Approximate values from a learned model for possibly hypothetical materials

| Crystal | Functional | Remark | Result |
|---|---|---|---|
| junction between YₓBi₁₋ₓScO₃ (x = 0.5) and BiAlO₃ on a (001) BaSnO₃ substrate | an ML model of a dielectric-dependent hybrid+SOC | this method failed a lab check | band offset VBM(Y₀.₅Bi₀.₅ScO₃) − VBM(BiAlO₃) 0.1 eV |
| β-In0.5Ga1.5O3/β-AlIn0.5Ga0.5O3 on β-Al0.75In0.5Ga0.75O3(010) | an ML model of a dielectric-dependent hybrid+SOC | this method failed a lab check | band offset VBM(β-In₀.₅Ga₁.₅O₃) − VBM(β-AlIn₀.₅Ga₀.₅O₃) 0.1 eV |
| junction between β-AlₓIn₁₋ₓGaO₃ (x = 0.5) and β-(AlₓGa₁₋ₓ)₂O₃ (x = 0.75) on a (001) β-Al₁.₅In₀.₅O₃ substrate | an ML model of a dielectric-dependent hybrid+SOC | this method failed a lab check | band offset VBM(β-Al₀.₅In₀.₅GaO₃) − VBM(β-Al₁.₅Ga₀.₅O₃) 0.5 eV |
| junction between β-Ga₂O₃ and β-(AlₓGa₁₋ₓ)₂O₃ (x = 0.75) on a (2̄01) β-Ga₂O₃ substrate | an ML model of a dielectric-dependent hybrid+SOC | this method failed a lab check | band offset VBM(β-Ga₂O₃) − VBM(β-Al₁.₅Ga₀.₅O₃) 0.4 eV |
| Ba0.5Pb0.5Zr0.5Ti0.5O3/KTaO3 on Sr0.5Pb0.5ZrO3(001) | an ML model of a dielectric-dependent hybrid+SOC | this method failed a lab check | band offset VBM(Ba₀.₅Pb₀.₅Zr₀.₅Ti₀.₅O₃) − VBM(KTaO₃) 0.4 eV |
| junction between NaSbO₃ and Sr₀.₅Pb₀.₅Sn₀.₇₅Ge₀.₂₅O₃ on a (001) SrTiO₃ substrate | an ML model of a dielectric-dependent hybrid+SOC | this method failed a lab check | band offset VBM(NaSbO₃) − VBM(Sr₀.₅Pb₀.₅Sn₀.₇₅Ge₀.₂₅O₃) -1.5 eV |
| junction between NaTaO₃ and KNbO₃ on a (001) NaTa₀.₂₅Nb₀.₇₅O₃ substrate | an ML model of a dielectric-dependent hybrid+SOC | this method failed a lab check | band offset VBM(NaTaO₃) − VBM(KNbO₃) -0.3 eV |
| Sr0.5Ca0.5Zr0.5Ti0.5O3/LaAl0.25Sc0.75O3 on K0.5Na0.5Ta0.75Nb0.25O3(001) | an ML model of a dielectric-dependent hybrid+SOC | this method failed a lab check | band offset VBM(Sr₀.₅Ca₀.₅Zr₀.₅Ti₀.₅O₃) − VBM(LaAl₀.₂₅Sc₀.₇₅O₃) -0.3 eV |
| La0.5Y0.5Al0.25Ga0.75O3/LaAl0.75Y0.25O3 on SrHfO3(001) | an ML model of a dielectric-dependent hybrid+SOC | this method failed a lab check | band offset VBM(La₀.₅Y₀.₅Al₀.₂₅Ga₀.₇₅O₃) − VBM(LaAl₀.₇₅Y₀.₂₅O₃) -0.1 eV |
| junction between β-AlInₓGa₁₋ₓO₃ (x = 0.25) and β-Al₁.₂₅In₀.₂₅Ga₀.₅O₃ on a (010) β-AlIn₀.₅Ga₀.₅O₃ substrate | an ML model of a dielectric-dependent hybrid+SOC | this method failed a lab check | band offset VBM(β-AlIn₀.₂₅Ga₀.₇₅O₃) − VBM(β-Al₁.₂₅In₀.₂₅Ga₀.₅O₃) 0.1 eV |
| junction between β-Ga₂O₃ and β-Al₁.₂₅In₀.₅Ga₀.₂₅O₃ on a (2̄01) β-Y₀.₂₅In₀.₂₅Ga₁.₅O₃ substrate | an ML model of a dielectric-dependent hybrid+SOC | this method failed a lab check | band offset VBM(β-Ga₂O₃) − VBM(β-Al₁.₂₅In₀.₅Ga₀.₂₅O₃) 0.0 eV |
| β-Al0.75Ga1.25O3/β-Al0.25In0.25Ga1.5O3 on β-Al0.25Ga1.75O3(010) | an ML model of a dielectric-dependent hybrid+SOC | this method failed a lab check | band offset VBM(β-Al₀.₇₅Ga₁.₂₅O₃) − VBM(β-Al₀.₂₅In₀.₂₅Ga₁.₅O₃) 0.0 eV |
| junction between NaNbO₃ and LaAlO₃ on a (001) SrTiO₃ substrate | an ML model of a dielectric-dependent hybrid+SOC | this method failed a lab check | band offset VBM(NaNbO₃) − VBM(LaAlO₃) -0.1 eV |
| junction between SrZrO₃ and KTaO₃ on a (001) YLuO₃ substrate | an ML model of a dielectric-dependent hybrid+SOC | this method failed a lab check | band offset VBM(SrZrO₃) − VBM(KTaO₃) -0.4 eV |
| junction between LaScO₃ and AgSbO₃ on a (001) LaAlO₃ substrate | an ML model of a dielectric-dependent hybrid+SOC | this method failed a lab check | band offset VBM(LaScO₃) − VBM(AgSbO₃) -0.5 eV |
| junction between NaSbO₃ and SrGeO₃ on a (001) LSAT substrate | an ML model of a dielectric-dependent hybrid+SOC | this method failed a lab check | band offset VBM(NaSbO₃) − VBM(SrGeO₃) -1.0 eV |
| junction between LaScₓIn₁₋ₓO₃ (x = 0.5) and AgNbO₃ on a (001) BiSc₀.₇₅In₀.₂₅O₃ substrate | an ML model of a dielectric-dependent hybrid+SOC | this method failed a lab check | band offset VBM(LaSc₀.₅In₀.₅O₃) − VBM(AgNbO₃) -0.9 eV |
| YScO3/PbHf0.75Ti0.25O3 on CaZrO3(001) | an ML model of a dielectric-dependent hybrid+SOC | this method failed a lab check | band offset VBM(YScO₃) − VBM(PbHf₀.₇₅Ti₀.₂₅O₃) -0.9 eV |
| junction between Y₀.₅Bi₀.₅Al₀.₂₅In₀.₇₅O₃ and CaSnO₃ on a (001) BaTi₀.₇₅Ge₀.₂₅O₃ substrate | an ML model of a dielectric-dependent hybrid+SOC | this method failed a lab check | band offset VBM(Y₀.₅Bi₀.₅Al₀.₂₅In₀.₇₅O₃) − VBM(CaSnO₃) 1.7 eV |
| junction between PbZrₓSn₁₋ₓO₃ (x = 0.25) and YInO₃ on a (001) NaNbO₃ substrate | an ML model of a dielectric-dependent hybrid+SOC | this method failed a lab check | band offset VBM(PbZr₀.₂₅Sn₀.₇₅O₃) − VBM(YInO₃) 0.4 eV |
| Ba0.5Pb0.5Sn0.75Ti0.25O3/SrSnO3 on NdScO3(001) | an ML model of a dielectric-dependent hybrid+SOC | this method failed a lab check | band offset VBM(Ba₀.₅Pb₀.₅Sn₀.₇₅Ti₀.₂₅O₃) − VBM(SrSnO₃) 0.9 eV |
| junction between PbTiO₃ and LaₓBi₁₋ₓLuO₃ (x = 0.5) on a (001) LaAl₀.₇₅Sc₀.₂₅O₃ substrate | an ML model of a dielectric-dependent hybrid+SOC | this method failed a lab check | band offset VBM(PbTiO₃) − VBM(La₀.₅Bi₀.₅LuO₃) 0.0 eV |
| junction between β-AlGaO₃ and β-Al₀.₇₅In₀.₅Ga₀.₇₅O₃ on a (010) β-Al₁.₅Ga₀.₅O₃ substrate | an ML model of a dielectric-dependent hybrid+SOC | this method failed a lab check | band offset VBM(β-AlGaO₃) − VBM(β-Al₀.₇₅In₀.₅Ga₀.₇₅O₃) -0.2 eV |
| junction between PbSnₓTi₁₋ₓO₃ (x = 0.5) and NaₓAg₁₋ₓTaO₃ (x = 0.5) on a (001) K₀.₅Na₀.₅NbO₃ substrate | an ML model of a dielectric-dependent hybrid+SOC | this method failed a lab check | band offset VBM(PbSn₀.₅Ti₀.₅O₃) − VBM(Na₀.₅Ag₀.₅TaO₃) 0.4 eV |